Output of a DFT surrogate

rhombohedral NaInS₂(101̄4) with an orthorhombic MoO₃(100) overlayer / ML-r²SCAN+rVV10 (remark: this method failed a lab check) / work of separation 0.33 J/m2
trigonal BaMg₂Sb₂(101̄1) with an orthorhombic YSi(001) overlayer / ML-r²SCAN+rVV10 (remark: this method failed a lab check) / work of separation 0.91 J/m2
rhombohedral CaCN₂(011̄2) with a cubic SrF₂(111) overlayer / ML-r²SCAN+rVV10 (remark: this method failed a lab check) / work of separation 0.70 J/m2
tetragonal Sm₂O₂Te(101) with an orthorhombic LaGaO₃(100) overlayer, coincidence cell 3 / ML-r²SCAN+rVV10 (remark: this method failed a lab check) / work of separation 1.19 J/m2
chalcopyrite AgInTe₂(110) with an AlB2-type YSi₂(101̄0) overlayer / ML-r²SCAN+rVV10 (remark: this method failed a lab check) / work of separation 0.67 J/m2
zinc-blende ZnTe(110) with a monoclinic ZrSe₃(101) overlayer / ML-r²SCAN+rVV10 (remark: this method failed a lab check) / work of separation 0.23 J/m2
B2 TiRe(100) with a hexagonal YB₂(101̄0) overlayer, coincidence cell 3 / ML-r²SCAN+rVV10 (remark: this method failed a lab check) / work of separation 6.16 J/m2
rock-salt LiH(100) with a tetragonal CaO₂(001) overlayer / ML-r²SCAN+rVV10 (remark: this method failed a lab check) / work of separation 0.63 J/m2
P6/mmm NdGa2(0001) on P63/mmc Ru(0001) / ML-r²SCAN+rVV10 (remark: this method failed a lab check) / work of separation 3.80 J/m2
cubic ErAuSn(110) with a cubic TiN(100) overlayer, coincidence cell 3 / ML-r²SCAN+rVV10 (remark: this method failed a lab check) / work of separation 1.39 J/m2
FeB-type ZrGe(010) with a rhombohedral Ni₃Se₂(101̄1) overlayer / ML-r²SCAN+rVV10 (remark: this method failed a lab check) / work of separation 1.85 J/m2
P-3m1 Ag2F(01-11) on Fm-3m Cu(110), fit 3 / ML-r²SCAN+rVV10 (remark: this method failed a lab check) / work of separation 1.93 J/m2
P-31m Ta2N(10-10) on R-3m RbLuSe2(10-14) / ML-r²SCAN+rVV10 (remark: this method failed a lab check) / work of separation 1.36 J/m2
PbFCl-type LaSF(001) with a cubic TiW(111) [bcc (111)] overlayer, coincidence cell 2 / ML-r²SCAN+rVV10 (remark: this method failed a lab check) / work of separation 1.82 J/m2
tetragonal CuInSe₂(101) with a tetragonal MgF₂(100) overlayer / ML-r²SCAN+rVV10 (remark: this method failed a lab check) / work of separation 0.30 J/m2
cubic Si(111) with a trigonal Ti₂O(011̄1) overlayer, coincidence cell 2 / ML-r²SCAN+rVV10 (remark: this method failed a lab check) / work of separation 2.90 J/m2
Cmce BaSiN2(010) on F-43m GaSb(111)B, fit 3 / ML-r²SCAN+rVV10 (remark: this method failed a lab check) / work of separation 0.87 J/m2
tetragonal BaTiO₃(100) with a hexagonal WC(101̄0) overlayer, coincidence cell 3 / ML-r²SCAN+rVV10 (remark: this method failed a lab check) / work of separation 1.26 J/m2
P61 In2Se3(10-10) on P21/c TaON(100) / ML-r²SCAN+rVV10 (remark: this method failed a lab check) / work of separation 0.60 J/m2
orthorhombic Ba₃P₄(110) with a cubic RuAl(100) overlayer / ML-r²SCAN+rVV10 (remark: this method failed a lab check) / work of separation 3.24 J/m2
hexagonal WC(101̄1) with a trigonal NiTe₂(0001) overlayer, coincidence cell 3 / ML-r²SCAN+rVV10 (remark: this method failed a lab check) / work of separation 2.02 J/m2
P63mc GaN(0001)A on Fm-3m TaN(100) / ML-r²SCAN+rVV10 (remark: this method failed a lab check) / work of separation 3.42 J/m2
ilmenite-type CaSnO₃(101̄4) with a rhombohedral Sb₂Te₃(0001) overlayer, coincidence cell 2 / ML-r²SCAN+rVV10 (remark: this method failed a lab check) / work of separation 0.35 J/m2
P63mc GaN(11-20) on P-4m2 AlInP2(100) [zincblende (110)] / ML-r²SCAN+rVV10 (remark: this method failed a lab check) / work of separation 1.47 J/m2